# Approximate values from a learned model for real and hypothetical materials (not calculations)

IrTe2–MoS2 monolayer interface by ML-r²SCAN+rVV10 -> unrelaxed work of separation 0.30 J/m²
LaY2Mg (space group P4mm) by ML-r2SCAN meta-GGA -> formation energy -0.02 eV per atom
amorphous Co63Sc24K13 oxide by ML-r2SCAN meta-GGA (remark: a learned potential made the glass) -> static dielectric constant 13.5
KCu4AsS4 (space group P2_1), lithium-on-arsenic substitution (LiAs) by ML-r²SCAN with HSE06 band edges (remark: further charges may be stable) -> transition level above valence band (0/-1) 0.55 eV
yttrium iridium germanide (Y2Ir2Ge) (space group Immm) by ML-r2SCAN meta-GGA -> shear modulus 44.1 GPa
graphite–BiOCl monolayer interface by ML-r²SCAN+rVV10 -> unrelaxed work of separation 0.25 J/m²
a-Ge33As3Se64 by ML-r²SCAN+rVV10 (remark: a learned potential made the glass) -> density 4.22 g/cm³
FrAtBr2 (space group Cm) by ML-DD-RSH-CAM with spin-orbit coupling -> estimated band gap 3.51 eV
CaAg4Ga3 (space group R-3m) by ML-r2SCAN meta-GGA -> shear modulus 19.0 GPa
Hf4CuSi4 on GaN(000-1) by ML-r2SCAN meta-GGA -> interface energy 0.20 J/m²
Pr-Ga-Ni-Ir compound Pr10Ga2Ni5Ir (space group C2/c) by ML-r2SCAN meta-GGA -> plasma frequency 1.77 eV
a-SiO2/(Ag,In)O_x/a-HfO2 (Ag:In = 75:25 in the interlayer) by ML-r2SCAN meta-GGA (remark: a learned potential made the glass; this method failed a lab check; the HfO2 is largely crystalline) -> threshold shift -0.812 V
barium telluride (Ba2Te3) (space group P-1) by ML-r2SCAN meta-GGA -> mean lattice thermal conductivity with one isotope of each element at 300 K by the Boltzmann equation in r2SCAN 0.64 W/(m K)
lanthanum lead germanide (La5Pb3Ge) (space group P6_3/mcm) by ML-r2SCAN meta-GGA -> formation energy -0.83 eV per atom
interface between PtSn and ZnO(10-10) by ML-r²SCAN with HSE06 band edges (remark: this method failed a lab check) -> electron barrier 0.07 eV
interface between In and AlAs(001) by ML-r2SCAN meta-GGA -> interface energy 0.42 J/m²